Surrogate-model predictions

crystal  symmetry  case  functional  E_B (neutral) [eV]
monoclinic HfO2  P21/c  B on Hf's site next to F on O's site  surrogate HSE06  5.4